Approximate values from a learned model for known or invented materials:

When the orthorhombic Zn2Nb3O5N3 (010) surface (#36) is calculated with ML-GGA-PBEsol, the ionization energy is 6.3 eV.
We ran ML-r²SCAN+rVV10 on the rhombohedral zinc hexafluorostannate (0001) surface (#148) and found that its ionization energy is 10.1 eV.
When the orthorhombic Sc3MoO7 (310) surface (#20) is calculated with ML-r²SCAN, the ionization energy is 4.8 eV.
When the cubic zinc aluminate (100) surface (#227) is calculated with ML-r²SCAN, the ionization energy is 6.1 eV.
When the rhombohedral SrTa2Sb2O9 (0001) surface (#166) is calculated with ML-r²SCAN, the ionization energy is 5.6 eV.
We ran ML-r²SCAN on the orthorhombic MoFe2P12 (010) surface (#60) and found that its ionization energy is 5.3 eV.
We ran ML-r²SCAN+rVV10 on the monoclinic C3AsP3F8 (001) surface (#15) and found that its ionization energy is 6.4 eV.
When the (100) surface of C6H5Cl2NO (P21/c) is calculated with ML-r²SCAN, the ionization energy is 5.7 eV.
When the (010) surface of RaMgF4 (Cmc21) is calculated with ML-r²SCAN+U, the ionization energy is 8.5 eV.
We ran ML-r²SCAN+rVV10 on the triclinic GaPO3 (001) surface (#2) and found that its ionization energy is 6.1 eV.
When the monoclinic Li6Sn2O7 (33-1) surface (#15) is calculated with ML-r²SCAN+rVV10, the ionization energy is 5.6 eV.
We ran ML-r²SCAN on the rhombohedral NaK(ClO4)2 (10-14) surface (#166) and found that its ionization energy is 7.8 eV.
We ran ML-r²SCAN on the (001) surface of RbCaBiCl6 (P21) and found that its ionization energy is 7.3 eV.
When the orthorhombic CdVO3Br (100) surface (#62) is calculated with ML-r²SCAN+rVV10, the ionization energy is 7.8 eV.
We ran ML-r²SCAN+rVV10 on the orthorhombic TiPbS3 (021) surface (#62) and found that its ionization energy is 5.5 eV.
We ran ML-r²SCAN+rVV10 on the tetragonal Zn2InPN4 (102) surface (#121) and found that its ionization energy is 5.3 eV.